# Learned estimates of DFT results for possibly hypothetical materials (not calculations)

melt-quenched amorphous SiO₂–La₂O₃–Al₂O₃ (64.9 mol% SiO₂, 22.3 mol% La₂O₃, 12.8 mol% Al₂O₃) was studied in ML-DFT-HSE06 (remark: a learned potential made the glass), where its predicted electronic gap counting tail states equals 5.72 eV. melt-quenched amorphous Ge₉As₁₈Te₇₃ (at.%) was studied in ML-DFT-HSE06 (remark: a learned potential made the glass), where its predicted band gap (tail states excluded) equals 1.27 eV. melt-quenched amorphous Ga₁₁Ge₁₂As₁₂S₆₅ (at.%) was studied in ML-r2SCAN+D3 (remark: a learned potential made the glass), where its predicted band gap (tail states excluded) equals 2.11 eV. Within ML-r2SCAN+D3, melt-quenched amorphous Ge₃₃As₂₁Se₂₅S₂₁ (at.%) (remark: a learned potential made the glass) is found to have a predicted band gap (tail states excluded) of 1.54 eV.